Rough figures, taken from calculations and perturbed at random.

Evaluating the activation energy of diffusion for diffusion of rhodium-site cobalt via rhodium vacancies in rhodium metal with approximate DFT-r2SCAN gives about 3.6 eV.
Next is Ti migration by the vacancy mechanism in Ir (Fm-3m, fcc, on Ir's site, paired with a vacancy of Ir), where approximate DFT-r2SCAN puts the activation energy of diffusion at 4.82 eV.
Result for Nb migration by the vacancy mechanism in Ru (P63/mmc, hcp, on Ru's site, paired with a vacancy of Ru), approximate DFT-r2SCAN level, activation energy of diffusion: about 5.1 eV.
For the activation energy of diffusion for diffusion of titanium-site silicon via titanium vacancies in hexagonal titanium (P6<sub>3</sub>/mmc, hcp), the approximate DFT-r2SCAN value is 3.2 eV.
For the activation energy of diffusion of diffusion of cobalt-site molybdenum via cobalt vacancies in hexagonal cobalt (P6<sub>3</sub>/mmc, hcp), approximate DFT-r2SCAN yields 3.03 eV.
What does approximate DFT-r2SCAN give for the activation energy of diffusion of diffusion of aluminum-site silver via aluminum vacancies in aluminum? about 1.5 eV.
At the approximate DFT-r2SCAN level, the activation energy of diffusion for diffusion of cobalt-site rhenium via cobalt vacancies in hexagonal cobalt (P6<sub>3</sub>/mmc, hcp) is 2.54 eV.
For diffusion of silver-site niobium via silver vacancies in silver, we find the approximate DFT-r2SCAN activation energy of diffusion to be about 2.06 eV.
With exchange and correlation described by approximate DFT-r2SCAN, the activation energy of diffusion for diffusion of titanium-site tantalum via titanium vacancies in hexagonal titanium (P6<sub>3</sub>/mmc, hcp) is 3.25 eV.
This section concerns diffusion of copper-site zinc via copper vacancies in copper, whose activation energy of diffusion in approximate DFT-r2SCAN is about 1.89 eV.
[approximate DFT-r2SCAN] The activation energy of diffusion for diffusion of platinum-site palladium via platinum vacancies in platinum is about 2.17 eV.
Turning to diffusion of niobium-site tantalum via niobium vacancies in niobium, the approximate DFT-r2SCAN activation energy of diffusion amounts to 3.2 eV.
When Ag migration by the vacancy mechanism in Au (Fm-3m, fcc, on Au's site, paired with a vacancy of Au) is treated with approximate DFT-r2SCAN, the activation energy of diffusion is about 0.7 eV.
Entry for Zr migration by the vacancy mechanism in Ta (Im-3m, bcc, on Ta's site, paired with a vacancy of Ta): approximate DFT-r2SCAN activation energy of diffusion = 3.79 eV.
The approximate DFT-r2SCAN data give the activation energy of diffusion for diffusion of tungsten-site ruthenium via tungsten vacancies in tungsten as about 5.2 eV.
Checked the approximate DFT-r2SCAN activation energy of diffusion for Nb migration by the vacancy mechanism in Rh (Fm-3m, fcc, on Rh's site, paired with a vacancy of Rh) and got about 3.3 eV.
In approximate DFT-r2SCAN, the activation energy of diffusion associated with diffusion of aluminum-site silver via aluminum vacancies in aluminum is about 1.3 eV.
